# Approximate values from a learned model

When monoclinic Lu$_2$Cr$_2$Si$_3$(100) surface in C2/m is calculated with ML-r2SCAN, the work function is 4.0 eV.
When the (001) surface of LaPd2SbP in P4/nmm is calculated with ML-r2SCAN, the work function is 4.6 eV.
When orthorhombic Er$_2$AlTe(010) surface in Cmcm is calculated with ML-r2SCAN, the work function is 3.5 eV.
When hexagonal TbAuGa(10$\bar{1}$0) surface in P$\bar{6}$2m is calculated with ML-r2SCAN, the work function is 3.5 eV.